Compound, Symmetry, Functional, Remark, Result
amorphous Si47In30Zn23 oxide, -, ML-r²SCAN+rVV10, a learned potential made the glass, Young's modulus 82 GPa
Sr2CrSnO6, R-3m, ML-HSE06, -, predicted band gap 2.21 eV
"RuZn3 on Si(111), with segregated Be", -, ML-r2SCAN, -, interface energy 0.56 J/m²
CdAl2Se4, I-4, ML-DD-r²SCANH with spin-orbit coupling, -, predicted band gap 3.62 eV
CsF(110)/Mg2Sn(110) stack, -, ML-r²SCAN+rVV10 with HSE06 band edges, -, valence offset (film less substrate) -6.11 eV
MgTe6VY2, P21/c, ML-r²SCAN+U, -, electron effective mass 1.75 electron masses
Rb7K2Pd2C4I5, P-1, ML-r²SCAN+rVV10, -, shear modulus 8.6 GPa
"amorphous La–Si–Ti–Sr–O (16.5 at.% La, 16.1 at.% Si, 2.2 at.% Ti, 1.8 at.% Sr and 63.3 at.% O)", -, an ML model of a learned potential, -, density 4.53 g/cm³